monoclinic MoAmO$_{4}$Cl(110) in C2/m, from the bulk band edges by ML-HSE06 hybrid DFT → VBM depth below vacuum 8.42 eV
MgTeF6 in R-3, (11-20) surface, from the bulk band edges by ML-HSE06 hybrid DFT → VBM depth below vacuum 8.38 eV
YCu3S3 in R-3, (3-2-12) surface, from the bulk band edges by ML-HSE06 hybrid DFT → VBM depth below vacuum 5.26 eV
cubic YbTlFr$_{2}$F$_{6}$(110) in Fm$\bar{3}$m, from the bulk band edges by ML-HSE06 hybrid DFT → VBM depth below vacuum 7.32 eV
tetragonal BeGeP$_{2}$(001) in I$\bar{4}$2d, from the bulk band edges by ML-r2SCAN+rVV10 → VBM depth below vacuum 5.67 eV
KNi2VS4 in Ama2, (010) surface, from the bulk band edges by ML-r2SCAN meta-GGA → VBM depth below vacuum 4.39 eV
orthorhombic HgGeN$_{2}$(110) in Pna2$_{1}$, from the bulk band edges by ML-HSE06 hybrid DFT → VBM depth below vacuum 6.19 eV
monoclinic WAlO$_{4}$(110) in P2/c, from the bulk band edges by ML-r2SCAN+U → VBM depth below vacuum 6.35 eV
monoclinic C$_{14}$H$_{8}$O$_{3}$(40$\bar{1}$) in C2/c, from the bulk band edges by ML-HSE06 hybrid DFT → VBM depth below vacuum 6.06 eV
rhombohedral Ga$_{2}$ZnSrS$_{5}$(11$\bar{2}$0) in R$\bar{3}$c, from the bulk band edges by ML-HSE06 hybrid DFT → VBM depth below vacuum 6.55 eV
orthorhombic ZnSrP$_{14}$(103) in Pnma, from the bulk band edges by ML-HSE06 hybrid DFT → VBM depth below vacuum 5.37 eV
tetragonal Sr$_{2}$LiS$_{3}$H(100) in P4/mbm, from the bulk band edges by ML-HSE06 hybrid DFT → VBM depth below vacuum 4.94 eV